Estimated by a model fitted to DFT

* wurtzite gallium(III) nitride, Ti interstitial migration, q = +1: ML-DFT (r2SCAN) migration barrier 1.85 eV